Machine-learning estimates, not calculations

Calculations on PaIr3(100) [Pm-3m]/strontium hafnate (101) [Pnma] with surrogate r2SCAN+rVV10 (remark: this method failed a lab check: work of separation) yield an interfacial work of separation of 2.83 J/m2.
With surrogate r2SCAN+rVV10, we obtain for sodium oxide (111) [Fm-3m]/Ba3As2O8(0001) [R-3m] an interfacial work of separation of 0.66 J/m2.
With surrogate r2SCAN+rVV10, we obtain for Fd-3m TiW(110) [bcc (110)] on Fm-3m CeO2(110) (remark: this method failed a lab check: work of separation) an interfacial work of separation of 2.9 J/m2.
With surrogate r2SCAN+rVV10, we obtain for P63/mmc CuS(0001) on I-42d CuGaSe2(101) (remark: this method failed a lab check: work of separation) an interfacial work of separation of 0.6 J/m2.
With surrogate r2SCAN+rVV10, we obtain for BaNbO3(110) [Pm-3m]/copper(I) sulfide (101) [P4_32_12] (remark: this method failed a lab check: work of separation) an interfacial work of separation of 1.21 J/m2.
With surrogate r2SCAN+rVV10, we obtain for dimolybdenum boride (001) [I4/mcm]/SrZn2P2(10-11) [P-3m1] (remark: this method failed a lab check: work of separation) an interfacial work of separation of 2.2 J/m2.
Calculations on Pm-3m TmIn3(100) on Fm-3m CaS(100) with surrogate r2SCAN+rVV10 (remark: this method failed a lab check: work of separation) yield an interfacial work of separation of 0.67 J/m2.
With surrogate r2SCAN+rVV10, we obtain for Pm-3m Po(100) on P63mc CdSe(11-20) (remark: this method failed a lab check: work of separation) an interfacial work of separation of 0.4 J/m2.
Calculations on silver aluminum selenide (110) [I-42d]/aluminum arsenide (110) [F-43m] with surrogate r2SCAN+rVV10 yield an interfacial work of separation of 0.7 J/m2.
Calculations on tungsten carbide (10-10) [P-6m2]/cadmium cyanamide (01-12) [R-3m] with surrogate r2SCAN+rVV10 (remark: this method failed a lab check: work of separation) yield an interfacial work of separation of 1.12 J/m2.
Calculations on Ccce AuSn4(001) on I4/mmm WSi2(101) with surrogate r2SCAN+rVV10 yield an interfacial work of separation of 1.46 J/m2.
With surrogate r2SCAN+rVV10, we obtain for ZrRh3(100) [Pm-3m]/aluminum arsenide (100) [F-43m] (remark: this method failed a lab check: work of separation) an interfacial work of separation of 3.79 J/m2.
Calculations on barium fluoride (110) [Fm-3m]/beryllium oxide (11-20) [P6_3mc] with surrogate r2SCAN+rVV10 yield an interfacial work of separation of 0.63 J/m2.
Calculations on P63/mmc NiAs(10-10) on Fm-3m MnS(100) with surrogate r2SCAN+rVV10 (remark: this method failed a lab check: work of separation) yield an interfacial work of separation of 0.69 J/m2.
With surrogate r2SCAN+rVV10, we obtain for sodium fluoride (100) [Fm-3m]/Cu2CdSiTe4(001) [I-42m] an interfacial work of separation of 0.31 J/m2.
Calculations on Im-3m K(110) on Fm-3m Rh(100) with surrogate r2SCAN+rVV10 yield an interfacial work of separation of 1.34 J/m2.
With surrogate r2SCAN+rVV10, we obtain for Fd-3m LaMg2(100) on Fm-3m Al(110) an interfacial work of separation of 2.41 J/m2.
With surrogate r2SCAN+rVV10, we obtain for Pm-3m PaIr3(100) on Fd-3m Fe3O4(100) an interfacial work of separation of 3.49 J/m2.
Calculations on the interface between copper(111) and lithium phosphate (010) (lithiophosphate type) with surrogate r2SCAN+rVV10 (remark: this method failed a lab check: a work of adhesion's change between two substrates) yield an interfacial work of separation of 0.64 J/m2.
Calculations on Pm-3m ScPt(110) on I-42d CuInS2(110) with surrogate r2SCAN+rVV10 (remark: this method failed a lab check: work of separation) yield an interfacial work of separation of 1.75 J/m2.
With surrogate r2SCAN+rVV10, we obtain for I4/mmm SnF4(001) on F-43m SiGe(110) an interfacial work of separation of 1.37 J/m2.
Calculations on strontium(10-10) [P6_3/mmc]/barium ditelluride (100) [I4/mcm] with surrogate r2SCAN+rVV10 (remark: this method failed a lab check: work of separation) yield an interfacial work of separation of 2.4 J/m2.
Calculations on vanadium nitride (100) [Fm-3m]/iridium(100) [Fm-3m] with surrogate r2SCAN+rVV10 yield an interfacial work of separation of 3.3 J/m2.
With surrogate r2SCAN+rVV10, we obtain for VTc(110) [Pm-3m]/sodium arsenide (0001) [P6_3/mmc] (remark: this method failed a lab check: work of separation) an interfacial work of separation of 1.16 J/m2.